Surrogate-model predictions

We ran ML-estimated r2SCAN meta-GGA on platinum interstitial migration in monoclinic zirconia (net charge +4) and found that its migration barrier is 3.48 eV.

We ran estimated r2SCAN meta-GGA on vacancy-assisted diffusion of substitutional palladium on niobium sites in Nb (niobium) and found that its migration barrier is 1.27 eV.

When nickel interstitial migration in bixbyite indium oxide (net charge 0) is calculated with surrogate r2SCAN meta-GGA, the migration barrier is 1.05 eV.

When vacancy-assisted diffusion of substitutional phosphorus on oxygen sites in β-gallium oxide (singly positive) is calculated with ML-estimated HSE06 hybrid DFT, the migration barrier is 2.52 eV.

When germanium interstitial migration in wurtzite beryllium oxide (net charge +4) is calculated with estimated r2SCAN meta-GGA, the migration barrier is 2.58 eV.

We ran estimated HSE06 hybrid DFT on vacancy-assisted diffusion of substitutional cobalt on silicon sites in Si (silicon) (singly positive) and found that its migration barrier is 1.35 eV.

When tungsten interstitial migration in monoclinic hafnium oxide (singly positive) is calculated with ML-r2SCAN meta-GGA, the migration barrier is 2.94 eV.

When Co migration by the interstitial mechanism in Y2O3 [Ia-3] (bixbyite, charge 0) is calculated with ML-r2SCAN meta-GGA, the migration barrier is 0.76 eV.